{"compound": "orthorhombic La4RuIr", "space_group": "#65", "method": "ML-r2SCAN meta-GGA", "ħω_p [eV]": 3.03}
{"compound": "tetragonal LaLi4Al8", "space_group": "#139", "method": "ML-r2SCAN, from the Fermi surface", "directionally averaged Drude plasma energy [eV]": 4.46}